Rough figures, taken from calculations and perturbed at random.

The p-SBH obtained with approximate r2SCAN+rVV10 with HSE06 band edges for the orthorhombic Nb<sub>2</sub>B<sub>3</sub>(010)/orthorhombic SrZnO<sub>2</sub>(101) interface (remark: this method failed a lab check: a barrier's change between two metals on one substrate) is about 3.7 eV.
Here the association energy for neutral pair from neutral constituents (positive if bound) for the Sn<sub>Ge</sub>–Sn<sub>Ge</sub> center in germanium is given by approximate HSE06 hybrid DFT as about 0.46 eV.
If approximate r2SCAN+rVV10 with HSE06 band edges is used for C2/m Ca3V2O8(100) on C2/c Ta2O5(100), the resulting CBO (film − the substrate) is about -0.3 eV.
For a (10-14) GB in Ru with C, O and C interstitials at sites 1, 2 and 3 respectively, we find the approximate r2SCAN meta-GGA GB segregation energy E<sub>seg</sub> per defect to be about -1.33 eV.
If you need the CBO (film − the substrate) for trigonal BaSb<sub>2</sub>O<sub>6</sub>(11-20) covered by orthorhombic LaGaO<sub>3</sub>(110), approximate r2SCAN+rVV10 with HSE06 band edges gives 1.06 eV.
Entry for F on O's site next to N on O's site in MgO (Fm-3m): approximate r2SCAN meta-GGA minimum energy found with respect to the nearest pair for charge 0 and defect–defect distance 4.21 Å = 0.15 eV.
Note that the approximate HSE06 hybrid DFT (2+/+) CTL above the VBM for the W<sub>Hf</sub>–H<sub>i</sub> center in HZO (Pc, #7, an ordered alloy) is 4.2 eV.
With exchange and correlation described by approximate r2SCAN meta-GGA, the minimum energy found with respect to the nearest pair for charge -1 and defect–defect distance 4.21 Å for Al on Mg's site next to a vacancy of Mg in MgO (Fm-3m) is -0.2 eV.
In this work, the 3D migration barrier for Pd migration by the interstitial mechanism in LaAlO3 (R-3c, rhombohedral, charge +2) at the approximate r2SCAN meta-GGA level is about 2.9 eV.
We consider crystalline TiZrN2 on amorphous ZrO2 with 7 O/nm² between them (remark: a learned potential made the glass), for which the approximate r2SCAN meta-GGA work of separation with slabs frozen at the interface geometry is about 4.54 J m-2.
For a (21-30) grain boundary in Ru, second form, with C in hole 1, we find the approximate r2SCAN (Ansatz, on a learned potential's structure, coarse mesh) GB segregation energy E<sub>seg</sub> per defect to be about -1.1 eV.
Evaluating the (0/2−) CTL above the VBM for the Hf<sub>Zr</sub>–Mg<sub>Zr</sub> center in monoclinic zirconium dioxide with approximate HSE06 hybrid DFT gives 1.6 eV.
